To the reader: each result here is what a machine-learned model estimates the named functional would give, not a calculation or measurement. Some random noise has been added.

At the ML-predicted HSE06 level, the defect-pair binding energy for the centre in zinc-blende InP resulting from the capture of the vanadium interstitial by a vacancy on the P sublattice (remark: all defects neutral) is 2.1 eV.
For the relaxed interfacial work of separation of the Tl(0001)-on-rutile-type MgF2(101) interface carrying S at 2.0 atoms per nm² (remark: this method failed a lab check: a work of adhesion's change between two substrates), ML-predicted r2SCAN+rVV10 yields 0.4 J/m2.
The ML-predicted r2SCAN data give the relaxed separation work (lower of the values for leaving the impurity on the film or on the substrate) for CuPd(110) on α-cristobalite-type SiO2(111) with F impurities at 1.2e15 cm⁻² where the two meet (remark: not checked against measurements) as 0.60 J/m2.
When Ba(110) deposited over Ti at 8.9 atoms per nm² on Co2Si-type Ni2Si(210) (remark: not checked against measurements) is treated with ML-predicted r2SCAN, the relaxed work of separation is 1.3 J/m2.
For the solute segregation energy (energy with the dopant at its preferred interface site less that with it in the semiconductor) of the In-on-Si substitution at an interface site in the HfH2/Si(111) stack (remark: an idealized interface), ML-predicted r2SCAN yields -1.4 eV.
ML-predicted HSE06 neutral binding energy (referenced to the two isolated neutral defects, positive if pairing is favoured) for one Ti atom in an interstitial position paired with the Mo interstitial at nearest-neighbour distance in bulk 2H-WSe2: 3.1 eV.
The entry for a pair of adjacent defects in SiGe comprising Ba occupying one Ge site and a single vanadium atom replacing Si records the ML-predicted HSE06 association energy (energy released on pairing, with all species neutral) as 3.3 eV.
In the ML-predicted HSE06 description of a single Mg atom replacing Ge adjacent to Pd at an interstitial site in SiGe, the neutral complex binding energy is 2.11 eV.
